crystal  space group  functional  remark  predicted energy band gap [eV]
CdSn2Te3  P-3m1  ML-HSE06  -  0.00
monoclinic Bi8Ag3KSe20O4  C2, No. 5  ML-HSE06  -  1.16
monoclinic LaCsGeS4  P2_1/m, No. 11  ML-HSE06  -  3.36
trigonal AgY4Na3Se6S2  P3m1, No. 156  ML-HSE06  -  2.37
monoclinic GaAl3Sc7Na7K14As18  Pc, No. 7  ML-HSE06  -  1.76
Mg2O3  Fdd2  ML-HSE06  -  5.12
Cd3InSnBi7  C222  ML-HSE06  -  0.00
triclinic Ta7IrBa12O32  P1, No. 1  ML-HSE06  -  2.12
CeSm2Cd3Ag3S9  Cmcm  ML-HSE06  4f levels left out  2.16
orthorhombic MoLiSiO4  Pnma, No. 62  ML-HSE06  -  3.68
tetragonal AgTbSb2  P4/nmm, No. 129  ML-HSE06  4f levels left out  0.00
monoclinic NiPdP2O8  C2/m, No. 12  ML-HSE06  -  1.99
sodalite-type Al6Cd4O12Te  -  ML-HSE06  -  3.94
tetragonal ordered SrTe0.5Se0.5  P4/mmm, No. 123  ML-HSE06  -  2.61
tetragonal In2TeSe4  I4/m, No. 87  an ML model of an optimally tuned hybrid with spin-orbit coupling  -  2.09
tetragonal TaCO4  P4_2/mnm, No. 136  ML-HSE06  -  4.19
orthorhombic Na4TeBr2  Cmmm, No. 65  ML-HSE06  -  2.64
tetragonal Np2BaRb2O7  I4/mmm, No. 139  ML-HSE06  -  2.70
SiP2S  Pmmn  ML-HSE06  -  0.31
LaY15O24  C2  ML-HSE06  -  5.58
rhombohedral W3NiRa2O12  R-3m, No. 166  ML-HSE06  -  3.77
rhombohedral Y8C3NSe4  R-3m, No. 166  ML-HSE06  -  0.00
orthorhombic Cr4GdNaO8  Pmn2_1, No. 31  ML-HSE06  -  4.19
Cu2RbOsO4  C2  ML-HSE06  -  1.78
monoclinic I3H4Br2N4O4  C2/m, No. 12  ML-HSE06  -  0.98
CsNaHfO3  Cmcm  ML-HSE06  -  5.38
monoclinic SeSi2I6  C2/c, No. 15  ML-HSE06  -  3.23
tetragonal Ga4ZnSc2Sb  P4_2/m, No. 84  ML-HSE06  -  0.00
monoclinic Lu3LaSe3S3  P2_1/m, No. 11  ML-HSE06  -  1.62
rhombohedral HgAs5N18  R-3, No. 148  ML-HSE06  -  0.24
orthorhombic GaAl2Pr6TeI2  Immm, No. 71  ML-HSE06  4f levels left out  0.00
orthorhombic ordered CdTe0.8Se0.2  Imm2, No. 44  ML-DD-r2SCANH with spin-orbit coupling  -  1.45